Estimates, from a fitted model

Columns: ML-estimated lattice constant a [ångströms]; ML-estimated formation enthalpy [eV/atom]; ML-estimated bulk modulus [gigapascals]; ML-estimated elastic modulus [GPa]; ML-estimated average atomic volume [Å³/atom]
beryllium palladium selenide BePd2Se3 (P-3m1) 6.28 -0.51 59 59 19.33
yttrium iron manganese silicide YFe1.2Mn0.8Si2 (I4/mmm) 3.95 -0.62 120 182 15.47
titanium chromium thallium sulfide TiCrTlS4 (P-3m1) 6.4 -1.1 41.3 57 20.9
silver gadolinium tantalum oxide AgGdTa2O7 (P4/mmm) 4.64 -2.9 152 185 12.94
Ca-Bi compound CaBi (Fm-3m) 5.13 -0.9 36.5 48.3 32.3
Zr-In-Co compound ZrInCo2 (Fm-3m) 6.28 -0.40 148 181 15.27
SrC4Sb12 (Im-3) 11.0 0.21 43.2 49.8 24.8
Sm-Mg-Ir compound SmMgIr2 (Fm-3m) 6.6 -0.54 135 125 18.30
Nb-Rh compound Nb0.99Rh0.01 (Im-3m) 3.26 -0.04 174 87 18.08
ordered CsSnI1.5Cl1.5 (Pm-3m) 5.60 -1.3 19.1 23.2 39.8
CsLi7Ni8 (P63mc) 5.46 -0.02 48.9 54 15.78
Mn0.98Fe0.01Co0.8245Cd0.1455Sc0.04B2O6 (R-3) 5.66 -2.2 166 196 9.11
EuAs4Pt6 (P-6m2) 8.1 -0.59 150 112 17.52
potassium bismuth antimonide K6BiSb (P63/mmc) 6.4 -0.48 13.2 16.4 43.5
hafnium niobium boride Hf0.36Nb0.64B2 (P6/mmm) 3.17 -0.9 277 545 9.17
titanium palladium germanide TiPd2Ge (Fm-3m) 6.05 -0.67 156 94 14.90
SmGeScO5 (P31) 8.7 -3.2 133 158 13.28
lead tin titanium oxide PbSn0.15Ti0.85O3 (P4mm) 3.89 -2.4 78 111 12.99
Li-Mg-V-Al compound Li0.101Mg1.919V1.076Al0.904 (Fm-3m) 7.4 -0.06 73 106 17.85
Fe5P1.83B1.17 (I4/mcm) 6.9 -0.41 186 241 10.45
FeSe3Te (R-3) 8.3 -0.22 36.3 52 23.8
Ca3HgC2O7F3 (P32) 7.2 -2.6 77 76 12.45
MgScBPt (F-43m) 6.7 -0.8 137 179 14.60
ScH3O3 (P63/m) 7.4 -2.1 52 73 8.77
strontium aluminum carbide SrAl2C2 (P-3m1) 3.52 -0.36 118 234 14.12
Be-Ga compound Be4Ga (P4/nmm) 3.84 -0.02 114 235 9.66
EuRhSi2.98P0.02 (I4mm) 4.27 -0.74 101 144 17.54
scandium zinc hydride Sc2ZnH5 (P4/ncc) 6.5 -0.54 80 137 9.26
Er-In-Pt compound ErInPt2 (Fm-3m) 5.71 -0.9 134 113 19.29
niobium platinum carbide Nb3PtC2 (P63/mmc) 3.18 -0.66 262 315 13.05
KRb2SbF6 (Fm-3m) 9.3 -2.7 24.2 26.3 20.1
Ho26In9Ni8 (P4/mbm) 9.7 -0.49 59 80 25.0